{"compound": "amorphous Zr0.46In0.3Ge0.24", "method": "ML-r2SCAN+rVV10", "remark": "a learned potential made the glass", "elastic modulus [GPa]": 88}
{"compound": "ordered Al1.5Ga1.5Si(001) surface", "space_group": "#15", "method": "ML-r2SCAN", "work function Φ [eV]": 4.4}
{"compound": "B4 K1 N4", "space_group": "#12", "method": "ML-r2SCAN", "shear modulus μ [GPa]": 57}
{"compound": "P1 S3 Sb1", "space_group": "#131", "method": "ML-r2SCAN and r2SCAN+rVV10", "static dielectric constant": 24}
{"compound": "amorphous silicon scandium yttrium oxynitride (Si0.61Sc0.22Y0.17O1.078N0.484)", "method": "ML-r2SCAN", "remark": "a learned potential made the glass", "ΔEf [eV/atom]": -2.6}
{"compound": "Ag1 Br6 U1", "space_group": "#162", "system": "diffusion of interstitial U, ion charge: 1, path: the easiest", "method": "ML-r2SCAN+rVV10 on a learned potential's paths", "migration barrier Em [eV]": 1.3}
{"compound": "Ir1 Ni1 Np1(013) surface", "space_group": "#74", "method": "an ML model of the study of adsorption in HSE06+D4 (starting from r2SCAN's structures)", "energy change on hydrogen adsorption using the HSE06 hybrid functional with Grimme's D4 dispersion [eV]": -1.0}
{"compound": "CsBr(110) (Pm-3m)/Ca2Si(001) (Pnma) heterojunction", "method": "ML-r2SCAN+rVV10 with HSE06 band edges", "valence-band offset (CsBr minus Ca2Si) [eV]": -4.7}
{"compound": "CuCl(OH) homobilayer", "method": "ML-r2SCAN+rVV10", "remark": "this method failed a lab check", "separation energy per unit area [J m⁻²]": 0.45}
{"compound": "As1 Cs1 N2 P1 Rb1", "space_group": "#71", "method": "ML-HSE06", "estimated VBM–CBM gap [eV]": 2.3}
{"compound": "monolayer ZrSe2 on Bi(0001)", "method": "ML-r2SCAN+rVV10 with HSE06 band edges", "remark": "this method failed a lab check", "Schottky barrier height for electrons [eV]": 0.2}
{"compound": "amorphous Al50Y44Hf6 oxide", "method": "ML-r2SCAN", "remark": "a learned potential made the glass", "dielectric constant κ (static)": 14}